KNdMnWO$_{6}$ [P2$_{1}$] (for T = 300 K) was studied in ML-r²SCAN+U, where its isotopically pure lattice thermal conductivity equals 2.88 W/(m K).

CsErTe$_{2}$ [Pc] was studied in ML-r²SCAN+rVV10, where its mean lattice thermal conductivity with one isotope of each element at 300 K by the Boltzmann equation in r2SCAN equals 1.34 W/(m K).

Re$_{4}$PS$_{8}$Br$_{2}$ [P$\bar{1}$] was studied in ML-r²SCAN+rVV10, where its mean lattice thermal conductivity with one isotope of each element at 300 K by the Boltzmann equation in r2SCAN equals 4.4 W/(m K).

Within ML-r²SCAN, KOsBeH$_{7}$ [P2$_{1}$] (temperature: 300) is found to have a mean lattice thermal conductivity with one isotope of each element at 300 K by the Boltzmann equation in r2SCAN of 1.69 W/(m K).

Within ML-r²SCAN+rVV10, LaAuO$_{2}$ [P2$_{1}$/m] (for T = 300 K) is found to have an isotopically pure lattice thermal conductivity of 6.9 W/(m K).

Within ML-r²SCAN+rVV10, Sr$_{6}$Zr$_{2}$In$_{3}$Bi$_{3}$Ru$_{4}$O$_{17}$ [P$\bar{1}$] (for T = 300 K) is found to have an isotopically pure lattice thermal conductivity of 2.90 W/(m K).

Within ML-r²SCAN+rVV10, ZnInSiP$_{3}$ [P4$_{2}$/mnm] is found to have a mean lattice thermal conductivity with one isotope of each element at 300 K by the Boltzmann equation in r2SCAN of 17.1 W/(m K).

Within ML-r²SCAN+rVV10, Ca7Ge8AsP15 [P-1] (temperature: 300) is found to have a mean lattice thermal conductivity with one isotope of each element at 300 K by the Boltzmann equation in r2SCAN of 1.41 W/(m K).

SrLaMg$_{4}$P$_{5}$ [P$\bar{6}$2m] was studied in ML-r²SCAN, where its mean lattice thermal conductivity with one isotope of each element at 300 K by the Boltzmann equation in r2SCAN equals 5.0 W/(m K).

copper cadmium tin sulphide (Cu$_{2}$CdSnS$_{4}$) [I$\bar{4}$2m] (for T = 300 K) was studied in ML-r²SCAN, where its isotopically pure lattice thermal conductivity equals 6.3 W/(m K).

CaY6Mn5O18 [P1] (at 300 K) was studied in ML-r²SCAN+U, where its isotopically pure lattice thermal conductivity equals 3.9 W/(m K).

stannite Cu$_{2}$FeSnTe$_{4}$ (for T = 300 K) was studied in ML-r²SCAN, where its isotopically pure lattice thermal conductivity equals 7.3 W/(m K).

NaSiNbO$_{5}$ [P2$_{1}$/c] (for T = 300 K) was studied in ML-r²SCAN, where its isotopically pure lattice thermal conductivity equals 2.77 W/(m K).

AgB$_{3}$O$_{5}$ [Pna2$_{1}$] (temperature: 300) was studied in ML-r²SCAN, where its mean lattice thermal conductivity with one isotope of each element at 300 K by the Boltzmann equation in r2SCAN equals 2.23 W/(m K).

Within ML-r²SCAN+U, Sr$_{4}$La$_{10}$Mn$_{6}$O$_{25}$ [Pnma] (for T = 300 K) is found to have an isotopically pure lattice thermal conductivity of 1.66 W/(m K).

Within ML-r²SCAN, ScV$_{3}$O$_{9}$ [P2$_{1}$/m] is found to have a mean lattice thermal conductivity with one isotope of each element at 300 K by the Boltzmann equation in r2SCAN of 3.4 W/(m K).